## triclinic As1 Au2 Fr1 Np1 Se7 [P1̄]
ML-r2SCAN+SOC results
r2SCAN gap with the coupling: 0.7 eV